Estimated by a model fitted to DFT

- c-BN (111)B/ZnTiO<sub>3</sub> (0001) junction: estimated r2SCAN+rVV10 separation work 3.02 J/m²
- SrGa<sub>4</sub>O<sub>7</sub> (100)/GaO<sub>2</sub>H (100) junction: estimated r2SCAN+rVV10 separation work 1.35 J/m²
- TaO<sub>2</sub> (110)/Mg (10-10) junction: estimated r2SCAN+rVV10 separation work 1.36 J/m²
- V<sub>2</sub>C (111)/MgSb<sub>2</sub>O<sub>6</sub> (001) junction: estimated r2SCAN+rVV10 (remark: this method failed a lab check: work of separation) separation work 4.88 J/m²
- Re(0001) on Sr-ended SrHfO3(101) (orthorhombic perovskite structure): estimated r2SCAN+rVV10 (remark: this method failed a lab check: a work of adhesion's change between two substrates) ideal work of separation (W<sub>sep</sub>) 1 J/m²
- Mo<sub>2</sub>C (101)/TaNi<sub>3</sub> (010) junction: estimated r2SCAN+rVV10 separation work 4.57 J/m²
- HfRu (110)/ZnCl<sub>2</sub> (010) junction: estimated r2SCAN+rVV10 (remark: this method failed a lab check: work of separation) separation work 1.63 J/m²
- Fd-3m Ti2C(110) on P4/mbm Mo3B2(201): estimated r2SCAN+rVV10 separation work 4.32 J/m²
- Pm-3m KMgH3(110) on F-43m GaAs(110): estimated r2SCAN+rVV10 separation work 1.13 J/m²
- Nb<sub>3</sub>Sn (110)/CsAu (110) junction: estimated r2SCAN+rVV10 (remark: this method failed a lab check: work of separation) separation work 1.54 J/m²
- Ag (100)/V<sub>3</sub>Ge (100) junction: estimated r2SCAN+rVV10 separation work 2.48 J/m²
- Fm-3m CdF2(111) on Cmcm BaCu4S3(010): estimated r2SCAN+rVV10 separation work 0.67 J/m²
- I4/m Ba2CaWO6(001) on Pnnm OsP2(101): estimated r2SCAN+rVV10 separation work 1.55 J/m²
- CrO<sub>2</sub> (110)/Co<sub>2</sub>MnSi (111) junction: estimated r2SCAN+rVV10 separation work 2.79 J/m²
- LuPd (110)/SnSe<sub>2</sub> (0001) junction: estimated r2SCAN+rVV10 (remark: this method failed a lab check: work of separation) separation work 2.45 J/m²
- Cmcm YGe3(001) on Pnma CoB(001): estimated r2SCAN+rVV10 separation work 3.03 J/m²
- Pd<sub>7</sub>Se<sub>2</sub> (10-1)/BiOBr (001) junction: estimated r2SCAN+rVV10 (remark: this method failed a lab check: work of separation) separation work 0.57 J/m²
- Re (10-10)/NaInSe<sub>2</sub> (10-14) junction: estimated r2SCAN+rVV10 (remark: this method failed a lab check: work of separation) separation work 1.91 J/m²
- P63/mmc Zr3Al3C5(0001) on P63/mmc Tm(10-10): estimated r2SCAN+rVV10 separation work 3.12 J/m²
- Ba<sub>3</sub>SnO (110)/Pt (100) junction: estimated r2SCAN+rVV10 separation work 1.98 J/m²
- PaAs (100)/LaTe (100) junction: estimated r2SCAN+rVV10 separation work 1.04 J/m²
- Ag (001) on top of Pd<sub>2</sub>Si (0001): estimated r2SCAN+rVV10 (remark: this method has passed no lab check, and failed one on pairs that react) ideal work of separation (W<sub>sep</sub>) 2.32 J/m²
- Ga(010) on Al2O3(11−20) (corundum structure): estimated r2SCAN+rVV10 (remark: this method failed a lab check: a work of adhesion's change between two substrates) ideal work of separation (W<sub>sep</sub>) 0.95 J/m²
- Li<sub>2</sub>Se (111)/CaCrO<sub>4</sub> (100) junction: estimated r2SCAN+rVV10 separation work 0.5 J/m²